Machine-learning estimates, not calculations

With estimated r2SCAN+rVV10, we obtain for Fm-3m La(111) on P4/mbm Mo3B2(100) a work of separation of 3.59 J/m².
Calculations on tetragonal Ta2Si(112) with a hexagonal NiSb(0001) overlayer with estimated r2SCAN+rVV10 yield a work of separation of 4.3 J/m².
With estimated r2SCAN+rVV10, we obtain for cubic TiRu(110) with an orthorhombic IrGe(011) overlayer a work of separation of 4.02 J/m².
Calculations on orthorhombic Zn2PN3(100) with an orthorhombic AlGaN2(100) [wurtzite (11-20)] overlayer with estimated r2SCAN+rVV10 yield a work of separation of 4.17 J/m².
With estimated r2SCAN+rVV10, we obtain for cubic ScNiBi(110) with a cubic TmIn3(110) overlayer (remark: this method failed a lab check: work of separation) a work of separation of 2.26 J/m².
With estimated r2SCAN+rVV10, we obtain for orthorhombic YSi(010) with a cubic CoSi(110) overlayer a work of separation of 2.6 J/m².
Calculations on tetragonal Ni2B(101) with a cubic HfN(100) overlayer with estimated r2SCAN+rVV10 yield a work of separation of 3.61 J/m².
Calculations on trigonal BaSb2O6(10-12) with an orthorhombic ScSi(111) overlayer with estimated r2SCAN+rVV10 (remark: this method failed a lab check: work of separation) yield a work of separation of 2.25 J/m².
With estimated r2SCAN+rVV10, we obtain for Ta(110) bonded to W2C(111) (remark: this method has passed no lab check, and failed one on pairs that react) a work of separation of 4.57 J/m².
Calculations on Fm-3m PtIn2(111) on P6/mmm NbAu2(10-10) with estimated r2SCAN+rVV10 yield a work of separation of 2.82 J/m².
Calculations on Im-3m Cr(100) on F-43m YNiBi(100) with estimated r2SCAN+rVV10 (remark: this method failed a lab check: work of separation) yield a work of separation of 2.04 J/m².
With estimated r2SCAN+rVV10, we obtain for Sr(001) on TiSi-ended Ti5Si3(10−11) (Mn5Si3 structure) (remark: this method has passed no lab check, and failed one on pairs that react) a work of separation of 1.75 J/m².
Calculations on tetragonal SrZnF4(001) with an orthorhombic CrB4(101) overlayer with estimated r2SCAN+rVV10 (remark: this method failed a lab check: work of separation) yield a work of separation of 0.9 J/m².
Calculations on tetragonal NbAs(103) with a cubic TmMg(110) overlayer with estimated r2SCAN+rVV10 yield a work of separation of 2.67 J/m².
Calculations on hexagonal Tc(10-10) with a tetragonal IrO2(101) overlayer with estimated r2SCAN+rVV10 yield a work of separation of 4.36 J/m².
Calculations on hexagonal Co(0001) with a hexagonal ThNi2(0001) overlayer with estimated r2SCAN+rVV10 yield a work of separation of 4.05 J/m².
Calculations on C2/c GdNbO4(110) on Pmc21 ScAlN2(100) [wurtzite (11-20)] with estimated r2SCAN+rVV10 yield a work of separation of 1.63 J/m².
Calculations on tetragonal Ca3BN3(110) with an orthorhombic Ca3VN3(010) overlayer with estimated r2SCAN+rVV10 yield a work of separation of 1.79 J/m².
Calculations on rhombohedral Ca2PI(0001) with a tetragonal TaP(103) overlayer with estimated r2SCAN+rVV10 (remark: this method failed a lab check: work of separation) yield a work of separation of 0.23 J/m².
Calculations on rhombohedral SrSn2As2(0001) with a cubic YAg(110) overlayer with estimated r2SCAN+rVV10 yield a work of separation of 1.31 J/m².
With estimated r2SCAN+rVV10, we obtain for cubic Pd(100) with a hexagonal Ti2GaC(10-10) overlayer a work of separation of 3.4 J/m².
With estimated r2SCAN+rVV10, we obtain for orthorhombic Cu3Sn(100) with an orthorhombic Pd2B(010) overlayer a work of separation of 2.36 J/m².
Calculations on orthorhombic MoO3(100) with a cubic TiIr3(100) overlayer with estimated r2SCAN+rVV10 (remark: this method failed a lab check: work of separation) yield a work of separation of 2.11 J/m².
With estimated r2SCAN+rVV10, we obtain for F-43m BP(110) on Immm RbO(011) a work of separation of 0.53 J/m².